Estimates, from a fitted model

# ML-estimated thermal conductivity [W/(m K)]; ML-estimated modulus of elasticity [GPa]; ML-estimated linear thermal expansion coefficient [10⁻⁶/K]
AlS, 11.6, 53, 12.0
Bi1 Ce1 O1 Se2 (P4/nmm), 0.84, 74, 15.5
Si31 V17, 19.2, 344, 10.1
As4 Ge1 S4 Sc6 Se3, 2.47, 105, 12.9
Mg2 S4 Se13 Sr15, 2.62, 74, 15.0
Yb6CuRu6O22, 3.61, 192, 7.1
In6 Te7, 0.65, 40.3, 19.0
Rb2TbPdBr4I5, 0.413, 14.4, 33.8
BeAl1.98Cr0.02O4, 28.6, 397, 7.3
N0.96Sb0.04, 1.52, 7.0, 30.8
La8Eu9S13F16, 2.19, 101, 15.3
K1 O2 Y1, 6.6, 139, 13.6
Pr2Pd12Si0.7P6.3 (P-6), 7.4, 120, 13.7
Ge1 In1 Zr1, 15.9, 144, 11.9
Ni1 Pt2, 74, 228, 11.3
Nb0.2Ta1.8PdS6, 11.9, 64, 12.1